Estimates, from a fitted model

# ML-estimated out-of-plane lattice constant [Angstrom]; ML-estimated Young's modulus [gigapascals]; ML-estimated compression modulus [gigapascals]
Al3Ir6Zr4 (P63/mmc, no. 194): 7.38, 206, 216
CoLaOSb (P4/nmm, no. 129): 8.30, 110, 87
P2SmZn2 (P-3m1, no. 164): 7.42, 121, 78
BaGe3Ni (I4mm, no. 107): 10.05, 110, 73
CoNaSi (P-62m, no. 189): 6.34, 78, 44.9
ZrFe4Sb2 (P42/mnm): 4.878, 119, 100
Ba5Mn4O21Pr8 (I4/m, no. 87): 6.48, 135, 112
Br9K3Tb2 (R-3c, no. 167): 16.28, 19.9, 15.3
SmMgIn0.75Al0.25 (P-62m, no. 189): 4.852, 90, 56
BiGeTe3 (R-3, no. 148): 23.62, 38.2, 34.4
Fe1.62Rh0.38P (P-62m, no. 189): 3.565, 227, 180
Ce3Fe0.06Co0.04Ga1.6Se7 (P63, no. 173): 8.39, 64, 56
Al4FeGe2Rh2 (I4/mmm, no. 139): 8.27, 181, 138
MoPd3 (P63/mmc, no. 194): 5.57, 238, 215
Ag6MnS4 (P63mc, no. 186): 7.06, 42.6, 61
Ba3CaSn0.95Pb0.05O6 (R-3c, no. 167): 14.15, 124, 94
CMn2PrSn2 (P4/mmm): 7.28, 121, 87
AlMoSi (P4/nmm, no. 129): 8.01, 302, 175
CoF6LiRu (P42/mnm, no. 136): 8.17, 73, 62
Al4Bi3NdS12 (R32, no. 155): 14.40, 57, 43.0
Na1.14Mg1.83Al4.74Ge0.123Si1.107O12 (P63/m, no. 176): 10.51, 156, 122
BrCdO3W2 (P4/nmm, no. 129): 10.68, 81, 74
Ir3Ti7Zr (R-3c, no. 167): 8.67, 95, 164
CeRuC2 (P41): 8.31, 175, 169